Please note that all values here are machine-learned estimates of the indicated method's results, not actual calculations or measurements. Some random noise has been added.

With exchange and correlation described by estimated HSE06 hybrid DFT, the neutral-pair binding energy (positive when the pair is more stable than its separate neutral parts) for the Ti adatom directly beside O substituting for Se in ML tungsten diselenide is 1.9 eV.
Modelling the complex formed by an oxygen-for-carbon substitution and a zirconium interstitial defect in 4H-SiC with estimated HSE06 hybrid DFT, one finds that the binding energy for neutral pair from neutral constituents (energy released on pairing) is about 2.4 eV.
In this work, the pairing energy (energy cost of separating the pair) for neutral pair from neutral constituents for a complex of a Zn substitutional on Si and a Mn substitutional on Ge in zinc blende SiGe (chemically ordered alloy) at the estimated HSE06 hybrid DFT level is 0.44 eV.
In the estimated r2SCAN meta-GGA description of one B atom in place of a host Si atom at the plane of contact between La5Si3 and silicon(100) (remark: an idealized interface), the interface segregation energy is about -0.7 eV.
The predicted segregation energy (dopant energy at the best interface site minus that inside the semiconductor) for an extra Hf atom between lattice sites sitting between the tungsten film and the silicon(100) surface (remark: an idealized interface), using estimated r2SCAN meta-GGA, is about -2.8 eV.
The estimated HSE06 hybrid DFT result for the pairing energy for neutral pair from neutral constituents (positive if bound) of the Y-F pair (YSi–FSi) in diamond cubic silicon is 4.0 eV.
Within estimated HSE06 hybrid DFT, the E_bind for neutral defects (energy cost of separating the pair) for the chromium–phosphorus complex (Crᵢ–P_Si) in silicon comes to 0.8 eV.
Our estimated HSE06 hybrid DFT estimate of the complex binding energy for neutral defects (positive means attraction) for the Fe–Au complex (Fe_i–Au_i) in h-BN (P63/mmc) is 3.0 eV.
If you need the binding energy Eb for neutral defects (energy cost of separating the pair) for Br on Si's site next to Sb on Ge's site in zinc-blende SiGe (F-43m, an ordered alloy), estimated HSE06 hybrid DFT gives 1.1 eV.
For Li at an interstitial site at the interface of germanium(111) with an overlayer of cobalt monosilicide (remark: an idealized interface), the interfacial dopant segregation energy at the estimated r2SCAN meta-GGA level of theory is -0.47 eV.
